Machine-learning estimates, not calculations

When a nearest-neighbor Pd<sub>Si</sub>–Fe<sub>i</sub> pair in diamond cubic Si is calculated with estimated HSE06 (remark: shallow levels aren't counted), the charge-state transition level (+/0) referenced to the VBM is 0.46 eV. We ran estimated HSE06 on a nearest-neighbor As<sub>N</sub>–Li<sub>i</sub> pair in w-AlN (remark: shallow levels aren't counted) and found that its charge-state transition level (2+/+) referenced to the VBM is 0.76 eV.